Machine-learning estimates for possibly hypothetical materials (not calculations)

We ran ML-r²SCAN on MgAgSn2 (I4/mmm) and found that its density of states at the Fermi level is 0.376 per eV per atom.
When Cd7RhTb2 (P-4m2) is calculated with ML-r²SCAN, the density of states at the Fermi level is 0.509 per eV per atom.
When In10Ge3Sb3 (P-62m) is calculated with ML-r²SCAN, the density of states at the Fermi level is 0.382 per eV per atom.
We ran ML-r²SCAN on Ir3YbGe2 (Imma) and found that its density of states at the Fermi level is 0.88 per eV per atom.